Estimates from a network trained on simulations for materials that may not exist.

Formula; Theory; Remark; Zero-frequency dielectric constant
amorphous germanium boron silicon oxynitride (Ge0.41B0.31Si0.28O0.738N0.738); ML-r2SCAN meta-GGA; a learned potential made the glass; 7.10
amorphous ZnSiOx (Zn:Si = 81:19); ML-r2SCAN meta-GGA; a learned potential made the glass; 10.5
amorphous W47Bi36In17 oxide; ML-r2SCAN meta-GGA; a learned potential made the glass; 16.6
amorphous Nb0.62Ti0.29Ge0.09Ox; ML-r2SCAN meta-GGA; a learned potential made the glass; 23.3
amorphous Bi0.49Mg0.37Ta0.14Ox; ML-r2SCAN meta-GGA; a learned potential made the glass; 21.0
amorphous Hf28Ga27As26La19 oxide; ML-r2SCAN meta-GGA; a learned potential made the glass; 14.8
amorphous Ti51Li44Si5 oxide; ML-r2SCAN meta-GGA; a learned potential made the glass; 19.1
amorphous B62Al16Mg12Si10 oxynitride with 25% N; ML-r2SCAN meta-GGA; a learned potential made the glass; 5.50